Neither calculated nor measured, every value below is a machine-learned model's estimate of what the named method would find. Some random noise has been added.

With exchange and correlation described by ML-predicted r2SCAN, the relaxed separation energy per unit area for titanium aluminide (101) on lithium chloride (110) with H at a coverage of 0.94 ML trapped beneath the film (remark: not checked against measurements) is 0.1 J m-2.
The ML-predicted r2SCAN result for the separation energy per unit area (after relaxation, impurity kept on the side that minimizes the energy) of an interface holding 0.85 ML of Si between silver(111) and Ca-ended calcium stannate (010) (remark: not checked against measurements) is 1.2 J m-2.
According to ML-predicted r2SCAN, the work of separation (relaxed separated slabs minus the joined interface, per unit area, with the impurity on its preferred side) for a layer of aluminum(111) on a substrate of lithium oxide (111) with a sheet density of 4.8e14 B atoms per cm² sandwiched between them (remark: not checked against measurements) equals 0.6 J m-2.
The predicted work of adhesion (energy per area to part the interface into relaxed surfaces, leaving the impurity where the energy is lower) for silver(111) in contact with tantalum(V) nitride (110) across an interface containing 1.2e15 S atoms per square centimetre (remark: not checked against measurements), using ML-predicted r2SCAN, is 0.34 J m-2.
